Output of a DFT surrogate for real and hypothetical materials (not calculations)

| formula | symmetry | theory | remark | result |
|---|---|---|---|---|
| germanium-arsenic glass (28 at.% Ge and 72 at.% As) | - | ML-r2SCAN+D3 | a learned potential made the glass | formation energy 0.0 eV/atom |
| TiO2-terminated SrTiO3(001)/Ru(0001) interface | - | ML-r2SCAN+rVV10 with HSE06 band edges | - | electron injection barrier 0.4 eV |
| amorphous B80Al14Mg6 oxide | - | ML-r2SCAN+rVV10 | a learned potential made the glass | elastic modulus (E) 42 GPa |
| BiMg2AmO6 | R3 | ML-DFT-r2SCAN | - | modulus of rigidity 66 GPa |
| P42/mnm CoGa3(001) on Pnnm In4Te3(100) | - | ML-r2SCAN+rVV10 with HSE06 band edges | this method failed a lab check | electron injection barrier 0.2 eV |
| BaTi3N4(001) surface | P4/nmm | ML-DFT-PBEsol | - | electron work function 2.2 eV |
| Sn2SiO6 | P2_12_12 | ML-DD-r2SCANH with spin-orbit coupling | - | predicted band gap Eg 5.1 eV |
| Ge19Zr13Hf1.3O66.7 glass | - | ML-r2SCAN+rVV10 | a learned potential made the glass | elastic modulus (E) 87 GPa |
| BaCaMgFeO4 | C2/m | ML-r2SCAN+rVV10 | - | static dielectric constant ε0 17 |
| Cd on an AlGaSb2(001) substrate | - | ML-DFT-r2SCAN | - | areal energy density of the interface 0.4 J/m² |
| TiMnTlCoAsSe4 | P2_1/m | ML-DFT-r2SCAN | - | modulus of rigidity 14 GPa |
| AgTa0.75Nb0.25O3/NaNbO3 heterojunction (substrate: KTaO3(001)) | - | an ML model of a dielectric-dependent hybrid + spin-orbit coupling | this method failed a lab check | barrier height for electrons going from AgTa0.75Nb0.25O3 to NaNbO3 -0.3 eV |